These calculated values have been blurred a little, so none is exact.

Note on a solid solution of cadmium in silver at a temperature of 550 K: intergranular segregation free energy with approximate DFT-r2SCAN is about -0.22 eV.
We report the approximate DFT-HSE06 trap level E_t − E_v (+/0) for a C vacancy defect (VC) in zinc-blende SiC as about 1.62 eV.
Here the energy to transfer the dopant from the GaN interior to the interface for As in place of N at the interface of Al0.25Ga0.75N on GaN(0001) (2.85×10¹⁴ per cm²) is given by approximate DFT-r2SCAN as -0.01 eV.
Density functional theory with approximate DFT-r2SCAN puts the binding energy (positive means attraction) for Al_Zr× + Y_Zr× ⇌ (Al_Zr–Y_Zr)× for Al on Zr's site next to Y on Zr's site in HfZrO4 (Pc, an ordered alloy) at 0.57 eV.
In approximate DFT-r2SCAN, the interface segregation energy E_seg with respect to bulk Si associated with S in place of Si at the interface of GaP on Si(001) (0.84×10¹⁴ per cm²) is -0.3 eV.
The migration energy along [0 0 1] obtained with approximate DFT-r2SCAN for Fe migration by the interstitial mechanism in SiO2 (P3221, α-quartz, charge +1, unpaired electrons: 3) is about 0.01 eV.
The predicted barrier height for electrons going from GaSe to PbI2 for 1L-PbI2/1L-GaSe, using approximate r2SCAN+rVV10 with HSE06 band edges, is -1.0 eV.
The approximate r2SCAN+rVV10 data give the W_ad (unrelaxed) for ZrNCl monolayer/Au(110) as 0.8 J/m².
What does approximate r2SCAN (VASP, relaxed) give for the ΔΦ_Bn of Se for Si in the film (site 2, with 5 Ti, 2 Ge and 1 Si as neighbours) at a contact of amorphous Ti0.50(Si,Ge)0.50 on Si0.5Ge0.5, sample 22? 0.0 eV.
This section concerns interstitial Ge diffusion in BeO (P63mc, wurtzite, +4 charge state) (remark: In r2SCAN another form that isn't compact lies up to 0.2 eV below the one that the barrier counts from), whose ΔE_m for 3D migration in approximate DFT-r2SCAN is about 2.90 eV.
Note that the approximate r2SCAN+rVV10 with HSE06 band edges p-type SBH for SnSe2 monolayer/Al(110) (remark: the sheet didn't stay whole; this method failed a lab check: a barrier's change between two contacts, against spectra) is 0.81 eV.
If approximate DFT-r2SCAN is used for interstitial N diffusion in Y3Al5O12 (Ia-3d, garnet, -1 charge state), the resulting activation barrier for 3D migration (upper bound) is about 0.80 eV.
